Estimates for ideal, clean interfaces

cubic CoSi2 (110) on orthorhombic Nb5B6 (010) by estimated r2SCAN+rVV10 → work of interfacial separation 4.28 J m-2
Rh (111)/Sr-terminated orthorhombic perovskite-type SrZrO3 (010) by estimated r2SCAN+rVV10 (remark: this method failed a lab check: a work of adhesion's change between two substrates) → work of separation (WoS) 1.22 J m-2
I41/amd Sn(100) on Fm-3m Co(111) by estimated r2SCAN+rVV10 → work of interfacial separation 2.75 J m-2
I4/m Ti5Se4(110) on Pmmn Cu3Sn(021) by estimated r2SCAN+rVV10 → work of interfacial separation 1.15 J m-2
Co(0001) on BaO-ended BaTiO3(001) (cubic perovskite structure) by estimated r2SCAN+rVV10 (remark: this method failed a lab check: a work of adhesion's change between two substrates) → work of separation (WoS) 0.84 J m-2
cubic LaNi2 (110) on cubic Rb2Se (110) by estimated r2SCAN+rVV10 (remark: this method failed a lab check: work of separation) → work of interfacial separation 0.63 J m-2
W(110) on Li2SiO3(100) (lithium metasilicate structure) by estimated r2SCAN+rVV10 (remark: this method failed a lab check: a work of adhesion's change between two substrates) → work of separation (WoS) 0.77 J m-2
cubic LaMg3 (111) on tetragonal MoSi2 (110) by estimated r2SCAN+rVV10 → work of interfacial separation 2.42 J m-2
Na(110) on B-ended W2B(001) (CuAl2 structure) by estimated r2SCAN+rVV10 (remark: this method has passed no lab check, and failed one on pairs that react) → work of separation (WoS) 1.6 J m-2
P63/mmc Ru(10-11) on P63/mcm Zr5Si3(10-10) by estimated r2SCAN+rVV10 → work of interfacial separation 5.22 J m-2
hexagonal Nb4AlC3 (0001) on orthorhombic RuB2 (100) by estimated r2SCAN+rVV10 → work of interfacial separation 4.71 J m-2
orthorhombic NiB (110) on tetragonal LaOCl (001) by estimated r2SCAN+rVV10 (remark: this method failed a lab check: work of separation) → work of interfacial separation 0.62 J m-2
Cmcm TiSi2(001) on R-3m Ba2NF(0001) by estimated r2SCAN+rVV10 (remark: this method failed a lab check: work of separation) → work of interfacial separation 1.08 J m-2
tetragonal SrGa4 (101) on rhombohedral Bi2Te3 (0001) by estimated r2SCAN+rVV10 (remark: this method failed a lab check: work of separation) → work of interfacial separation 0.77 J m-2
orthorhombic PdSi (011) on tetragonal Sr2TiO4 (001) by estimated r2SCAN+rVV10 (remark: this method failed a lab check: work of separation) → work of interfacial separation 1.18 J m-2
tetragonal V3S (110) on tetragonal Mo5Si3 (100) by estimated r2SCAN+rVV10 → work of interfacial separation 4.19 J m-2
hexagonal WN (10-12) on cubic AgBr (100) by estimated r2SCAN+rVV10 (remark: this method failed a lab check: work of separation) → work of interfacial separation 1.82 J m-2
cubic Pd (110) on rhombohedral Ni3Se2 (10-11) by estimated r2SCAN+rVV10 → work of interfacial separation 2.23 J m-2
tetragonal NbRu (111) on cubic MgSe (100) by estimated r2SCAN+rVV10 (remark: this method failed a lab check: work of separation) → work of interfacial separation 1.9 J m-2
Pm-3m ThRh3(111) on Cm ScAl3N4(010) [wurtzite (11-20)] by estimated r2SCAN+rVV10 (remark: this method failed a lab check: work of separation) → work of interfacial separation 2.24 J m-2
cubic InTe (111) on trigonal BaMg2As2 (0001) by estimated r2SCAN+rVV10 (remark: this method failed a lab check: work of separation) → work of interfacial separation 0.68 J m-2
rhombohedral LiCoO2 (10-14) on cubic Ba2MgWO6 (100) by estimated r2SCAN+rVV10 → work of interfacial separation 2.38 J m-2
Pm-3n W(111) on Fd-3m LaMg2(111) by estimated r2SCAN+rVV10 → work of interfacial separation 3.43 J m-2
Sr (001)/orthorhombic perovskite-type YAlO3 (001) by estimated r2SCAN+rVV10 (remark: this method failed a lab check: a work of adhesion's change between two substrates) → work of separation (WoS) 0.86 J m-2
cubic Ba3SnO (111) on tetragonal BiOI (001) by estimated r2SCAN+rVV10 (remark: this method failed a lab check: work of separation) → work of interfacial separation 0.83 J m-2
orthorhombic Si2CN4 (100) on cubic Rb2Se (111) by estimated r2SCAN+rVV10 → work of interfacial separation 0.33 J m-2
monoclinic Pd7Se2 (001) on cubic Au (111) by estimated r2SCAN+rVV10 → work of interfacial separation 2.08 J m-2
tetragonal Hf3Te2 (001) on cubic Pt (111) by estimated r2SCAN+rVV10 → work of interfacial separation 1.33 J m-2
cubic Fe4N (111) on hexagonal ZrB2 (0001) by estimated r2SCAN+rVV10 → work of interfacial separation 5.52 J m-2
cubic Al (100) on tetragonal BaNb7O9 (001) by estimated r2SCAN+rVV10 → work of interfacial separation 1.12 J m-2
P42/mnm V8N(100) on P63/mmc TaS2(0001) by estimated r2SCAN+rVV10 → work of interfacial separation 3.23 J m-2
P42/mnm MoO2(100) on Fm-3m ThN(100) by estimated r2SCAN+rVV10 → work of interfacial separation 2.57 J m-2